Machine-learning estimates, not calculations

estimated HSE06 hybrid DFT gives the Ni_i–As_O complex in A-lanthanum sesquioxide (remark: shallow levels aren't counted) a (7+/5+) charge transition level above the VBM of 1.36 eV.
ML-estimated HSE06 hybrid DFT predicts that the Li_i–Sb_Al complex in alpha-aluminum(III) oxide (remark: shallow levels aren't counted) has a (+/-) charge transition level above the VBM of 6.31 eV.
ML-HSE06 hybrid DFT predicts that the Na_Hf–C_O complex in orthorhombic HfO2 (hafnium(IV) oxide) (#29) (remark: shallow levels aren't counted) has a (0/-) charge transition level above the VBM of 3.65 eV.
ML-estimated HSE06 hybrid DFT predicts that the Co_i–Bi_Si complex in diamond cubic elemental silicon (remark: shallow levels aren't counted) has a (2+/+) charge transition level above the VBM of 0.71 eV.
ML-HSE06 hybrid DFT predicts that the Cl_i–Be_Al complex in rhombohedral lanthanum aluminium oxide (remark: shallow levels aren't counted) has a (2+/+) charge transition level above the VBM of 0.58 eV.
ML-estimated HSE06 hybrid DFT gives the Fe_i–V_O complex in wurtzite beryllium monoxide (#186) (remark: shallow levels aren't counted) a (3+/2+) charge transition level above the VBM of 2.1 eV.
ML-HSE06 hybrid DFT gives a vanadium interstitial adjacent to a K interstitial in 2H-tungsten(IV) sulfide (remark: shallow levels aren't counted) a (2+/+) charge transition level above the VBM of 0.83 eV.
estimated HSE06 hybrid DFT gives Hf on Zr's site next to In on Zr's site in monoclinic ZrO2 (P21/c) (remark: shallow levels aren't counted) a (+/0) charge transition level above the VBM of 0.41 eV.
ML-predicted HSE06 hybrid DFT gives the Y_Mo–P_S complex in 2H-moly disulfide (#194) (remark: shallow levels aren't counted) a (-/2-) charge transition level above the VBM of 0.67 eV.
ML-HSE06 hybrid DFT predicts that the O_Hf–F_O complex in monoclinic HfZrO4 (hafnium zirconate) (#7) (an ordered alloy) (remark: shallow levels aren't counted) has a (0/-) charge transition level above the VBM of 3.02 eV.
surrogate HSE06 hybrid DFT predicts that the O_N–As_Ga complex in wurtzite gallium mononitride (#186) (remark: shallow levels aren't counted) has a (+/-) charge transition level above the VBM of 3.15 eV.
ML-estimated HSE06 hybrid DFT gives the N_i–F_O complex in alpha-quartz silicon(IV) oxide (#154) (remark: shallow levels aren't counted) a (0/2-) charge transition level above the VBM of 7.14 eV.
ML-HSE06 hybrid DFT gives the N_i–Te_O complex in quartz-type germanium(IV) oxide (remark: shallow levels aren't counted) a (-/2-) charge transition level above the VBM of 5.06 eV.
ML-HSE06 hybrid DFT predicts that the Ni_i–Y_C complex in cubic C (carbon) (#227) (remark: shallow levels aren't counted) has a (+/0) charge transition level above the VBM of 2 eV.
ML-estimated HSE06 hybrid DFT predicts that the Si_N–I_N complex in h-boron nitride (#194) (remark: shallow levels aren't counted) has a (2+/+) charge transition level above the VBM of 1.2 eV.
ML-estimated HSE06 hybrid DFT gives the Ti_In–Br_O complex in cubic diindium trioxide (remark: shallow levels aren't counted) a (4+/2+) charge transition level above the VBM of 0.21 eV.